At the ML-r2SCAN level, HfMgAs₂ [#164] shows an enthalpy of formation of -0.97 eV atom⁻¹.

At the ML-HSE06, on the structure from r2SCAN+U level, BaMnC₂O₆ [#155] shows a high-frequency dielectric constant of 2.76.

According to ML-RPBE, the (0001) Ga₃S₇ surface [#166] has a nitrogen adsorption energy calculated with the RPBE functional of 1.83 eV.

According to ML-r2SCAN, Ni₄Cu₂Hf₃O₁₂ [#4] has a hole mass of 8.5 mₑ.

According to ML-HSE06, amorphous As49Te51 (remark: a learned potential made the glass) has an estimated band gap E_g excluding band-tail states of 1.35 eV.

According to ML-r2SCAN, Np₃Se₄Br [#14] has a hole mass of 2.14 mₑ.

At the ML-r2SCAN+rVV10 level, amorphous Zr42Ta22Hf19Al17 oxide (remark: a learned potential made the glass) shows a modulus of elasticity of 131 GPa.

At the ML-r2SCAN with hybrid band edges level, the interface between Al₀.₉Ba₀.₁O₁.₀₅P₀.₂₆ and GaN (remark: a learned potential made the glass; this method failed a lab check) shows a conduction-edge offset (Al₀.₉Ba₀.₁O₁.₀₅P₀.₂₆ relative to GaN) of 2.37 eV.